Throughout this document, values are a machine-learned model's estimates of what the named functional would produce, not calculations or measurements. Some random noise has been added.

The entry for Pt at an interstitial site at the Ti/Si(110) interface (remark: an idealized interface) records the ML-estimated r2SCAN best-site segregation energy (interface minus semiconductor interior) as about -3.7 eV.
Checked the ML-estimated r2SCAN dopant segregation energy (positive if the dopant prefers the semiconductor interior to every interface site) for the Mn_i defect at the boundary between Si(110) and a film of NiSi2 (remark: an idealized interface) and got about -2.09 eV.
Q: What is the ML-estimated r2SCAN bulk-to-interface segregation energy for the Pd (fcc)/SiGe(110) interface with an interstitial F atom (remark: an idealized interface)? A: -0.9 eV.
The ML-estimated r2SCAN dopant segregation energy (best interface site relative to the semiconductor interior, negative if the interface is preferred) for AuCu on Ge(110) with an interstitial Nb atom at the interface (remark: an idealized interface) is about -2.28 eV.
The short answer is that the ML-estimated r2SCAN interfacial segregation energy for substitutional Ge on the Si site at an interface site in the ScRu/Si(111) stack (remark: an idealized interface) is 0.5 eV.
ML-estimated r2SCAN | one Nb atom in an interstitial position where Hf2Si meets SiGe(001) (remark: an idealized interface) | dopant segregation energy | -2.3 eV
For a film of RuAl(110) on rhombohedral MoB2-type MoB2(10-14) with Mg at 0.50 monolayer coverage at the interface (remark: not checked against measurements), the separation energy per unit area (after relaxation, impurity kept on the side that minimizes the energy) expected from ML-estimated r2SCAN is 2.1 J/m².
